Estimates for ideal, clean interfaces

Formula  Method  Remark  Work of separation [J m-2]
V₂B₃(010)/ZnGeAs₂(100) junction  estimated r2SCAN+rVV10  this method failed a lab check: work of separation  2.79
Pd₂₀Te₇(11-20)/trigonal Pr₂O₃(0001) junction  estimated r2SCAN+rVV10  this method failed a lab check: work of separation  1.23
Nb₃Ge(110)/cubic ZnS(110) junction  estimated r2SCAN+rVV10  this method failed a lab check: work of separation  2.48
Pnma BaCO3(101) on I41/a SrWO4(001)  estimated r2SCAN+rVV10  -  0.71
CuAu(110)/ZnSe(110) junction  estimated r2SCAN+rVV10  this method failed a lab check: work of separation  0.99
PtSi(111) (MnP type)/Sr(111) interface  estimated r2SCAN+rVV10  this method has passed no lab check, and failed one on pairs that react  2.26
HfMo₂(111)/ilmenite-type CaSnO₃(0001) junction  estimated r2SCAN+rVV10  this method failed a lab check: work of separation  2.19
Im-3m Li(100) on I4/mcm Fe2B(001)  estimated r2SCAN+rVV10  -  2.93
ZrCoBi(110)/NdSe₂(10-2) junction  estimated r2SCAN+rVV10  -  1.89
hexagonal C(0001)/ZnO(0001)A junction  estimated r2SCAN+rVV10  this method failed a lab check: work of separation  0.43
Sr₃SiO(010)/monoclinic BiVO₄(010) junction  estimated r2SCAN+rVV10  -  1.49
Pt(100)/MgAu(111) junction  estimated r2SCAN+rVV10  -  3.61